These calculated values have been blurred a little, so none is exact

approximate hybrid DFT (HSE06) run on orthorhombic HfO₂ (Pca2₁), pair made of an Al-on-Hf substitution and a Zr-on-Hf substitution (Al_Hf–Zr_Hf) (remark: the host may rearrange around Al_Hf–Zr_Hf(+2)) finished: (+2/+1) double donor level below the conduction band = 6.09 eV
approximate hybrid DFT (HSE06) run on corundum (Al₂O₃), pair made of a Si-on-Al substitution and a vacant Al site (Si_Al–Va_Al) (remark: Si_Al–v_Al(-4) may not be converged; Si_Al–v_Al can rearrange into a lower defect; v_Al can rearrange into a lower defect) finished: binding energy Eb (> 0 is attractive) for Si_Al⁻¹ + Va_Al⁻³ -> (Si_Al–Va_Al)⁻⁴ = -0.19 eV
approximate hybrid DFT (HSE06) run on HfZrO4 (Pc), Si on Hf's site next to Ta on Hf's site, an ordered alloy finished: (+2/+1) double donor level above the valence band = 0.79 eV
approximate hybrid DFT (HSE06) run on monoclinic ZrO2 (P21/c), Si on Zr's site next to Sr on Zr's site (remark: the host may rearrange around Si_Zr–Sr_Zr(0)) finished: (0/−2) transition level above the valence band = 0.86 eV
approximate hybrid DFT (HSE06) run on alpha-GaN, pair made of a P-on-N substitution and interstitial F (P_N–Fᵢ) (remark: F_i can rearrange into a lower defect) finished: binding energy Eb (> 0 is attractive) for P_N⁰ + Fᵢ⁺¹ -> (P_N–Fᵢ)⁺¹ = 1.44 eV
approximate DFT (r2SCAN) run on fcc Rh, diffusion of Rh-site Zn via Rh vacancies finished: 3D migration barrier = 1.57 eV
approximate hybrid DFT (HSE06) run on tetragonal ZrSiO₄ (I4₁/amd), pair made of a F-on-O substitution and an Y-on-Zr substitution (F_O–Y_Zr) finished: binding energy Eb (> 0 is attractive) for neutral pair from neutral constituents = 5.61 eV
approximate hybrid DFT (HSE06) run on zinc blende SiGe, pair made of an As-on-Si substitution and a P-on-Ge substitution (As_Si–P_Ge), ordered alloy (remark: As_Si–P_Ge can rearrange into a lower defect) finished: binding energy Eb (> 0 is attractive) for As_Si⁺¹ + P_Ge⁺¹ + 2 e⁻ -> (As_Si–P_Ge)⁰ = 0.25 eV
approximate hybrid DFT (HSE06) run on α-quartz GeO2 (P3121), Al on Ge's site next to P on Ge's site finished: binding energy Eb (> 0 is attractive) for Al_Ge⁰ + P_Ge⁺¹ -> (Al_Ge–P_Ge)⁺¹ = 0.3 eV
approximate hybrid DFT (HSE06) run on hexagonal BN, boron–nitrogen divacancy (Va_B–Va_N) (remark: the host may rearrange around v_B–v_N(-2)) finished: (−1/−2) double acceptor level above the valence band = 4.33 eV
approximate hybrid DFT (HSE06) run on 4H-SiC (P6₃mc), pair made of a Ti-on-Si substitution and interstitial N (Ti_Si–Nᵢ) (remark: Ti_Si–N_i can rearrange into a lower defect; N_i can rearrange into a lower defect) finished: binding energy Eb (> 0 is attractive) for Ti_Si⁰ + Nᵢ⁰ -> (Ti_Si–Nᵢ)⁰ = 1 eV
approximate DFT (r2SCAN) run on bixbyite Y₂O₃, Naᵢ diffusion, charge state +1 finished: 3D migration barrier = 0.59 eV
approximate hybrid DFT (HSE06) run on β-Ga₂O₃ (C2/m), N-on-O substitution (N_O) finished: (+2/+1) double donor level below the conduction band = 3.22 eV
approximate hybrid DFT (HSE06) run on wurtzite AlN, Sbᵢ diffusion, charge state -1 (remark: r2SCAN's barrier changed by +0.52 eV from the smaller supercell to the larger, so it may not be converged in the cell's size) finished: migration barrier within the (0 0 1) plane = 2.22 eV
approximate hybrid DFT (HSE06) run on alpha-quartz SiO₂, pair made of a C-on-O substitution and interstitial Na (C_O–Naᵢ) (remark: C_O–Na_i(+2) may not be converged; C_O–Na_i(+1) is lower with its parts further apart) finished: (+2/+1) double donor level below the conduction band = 5.92 eV
approximate hybrid DFT (HSE06) run on wurtzite BeO, pair made of a B-on-Be substitution and a vacant Be site (B_Be–Va_Be) finished: acceptor ionization energy (0/−1) = 1.53 eV
approximate hybrid DFT (HSE06) run on bixbyite In₂O₃, pair made of a vacant In site and interstitial F (Va_In–Fᵢ) (remark: v_In–F_i(-2) can rearrange into a lower defect; the host may rearrange around v_In–F_i(-2); v_In–F_i(-4) may not be converged; v_In–F_i can rearrange into a lower defect; at or just beyond a band edge in HSE06) finished: (−2/−4) transition level above the valence band = 2.37 eV
approximate hybrid DFT (HSE06) run on Ge-I, pair made of C at a substitutional site and interstitial Li (C_Ge–Liᵢ) finished: binding energy Eb (> 0 is attractive) for C_Ge⁰ + Liᵢ⁺¹ -> (C_Ge–Liᵢ)⁺¹ = 0.06 eV